Surrogate-model predictions

sapphire (aluminum oxide), substitutional tungsten on the aluminum site paired with a vanadium interstitial / ML-HSE06 / binding energy (positive if they attract) (W_Al(+1) + vanadium_i(+1) → W_Al–vanadium_i(+2)) 0.7 eV
4H-silicon carbide in P6₃mc, S(C)-S(C) complex / ML-predicted HSE06 / binding energy (positive if they attract) (Fermi level at mid-gap) -1.72 eV
gallium nitride, Ge(Ga)-Crᵢ complex / surrogate HSE06 / binding energy (positive if they attract) (between neutral defects) 0.2 eV
monoclinic hafnia, Sc(Hf)-Si(O) complex / ML-predicted HSE06 / binding energy (positive if they attract) (Sc_Hf(-1) + Si_O(-1) → Sc_Hf–Si_O(-2)) 0.01 eV
silicon, Lu(Si)-Liᵢ complex / surrogate HSE06 / binding energy (positive if they attract) (Lu_Si(0) + Li_i(+1) → Lu_Si–Li_i(+1)) 0.42 eV
cubic indium(III) oxide, Zn(In)-Nᵢ complex / surrogate HSE06 / binding energy (positive if they attract) (between neutral defects) 2.3 eV
germanium, Re(Ge)-Zn(Ge) complex / surrogate HSE06 / binding energy (positive if they attract) (Re_Ge(+1) + Zn_Ge(-2) → Re_Ge–Zn_Ge(-1)) 1.02 eV
α-quartz SiO2 in P3221, vacancy of O next to interstitial Fe / ML-HSE06 / binding energy (positive if they attract) (v_O(+2) + Fe_i(+1) → v_O–Fe_i(+3)) -1.43 eV
monoclinic zirconium dioxide, V(O)-Liᵢ complex / ML-HSE06 / binding energy (positive if they attract) (v_O(+2) + Li_i(+1) → v_O–Li_i(+3)) -0.11 eV
HZO in Pc, Ga(Zr)-S(O) complex, chemically ordered alloy / ML-predicted HSE06 / binding energy (positive if they attract) (Ga_Zr(-1) + S_O(0) → Ga_Zr–S_O(-1)) 1.09 eV